Rough figures, taken from calculations and perturbed at random.

The approximate HSE06 hybrid DFT value of the E_bind for Ge_La• + Oᵢ• -> (Ge_La–Oᵢ)•• (isolated defects minus complex) for the O-Ge pair (Oᵢ–Ge_La) in A-La₂O₃ is 0.2 eV.
If approximate r2SCAN meta-GGA is used for Se on Si's site next to Zn on Si's site in diamond cubic Si (Fd-3m), the resulting E_bind for Se_Si•• + Zn_Si′ -> (Se_Si–Zn_Si)• (isolated defects minus complex) is 2.14 eV.
The approximate PBE0 data give the E_bind for C_Si′ + O_N′ -> (C_Si–O_N)′′ (isolated defects minus complex) for the O-C pair (O_N–C_Si) in β-Si₃N₄ (remark: the host may rearrange around O_N(-1)) as 2.33 eV.
In this work, the E_bind for EF at midgap (isolated defects minus complex) for the Y-La pair (Y_Hf–La_Zr) in monoclinic HfZrO₄ (Pc, no. 7, ordered alloy) at the approximate HSE06 hybrid DFT level is 0.1 eV.
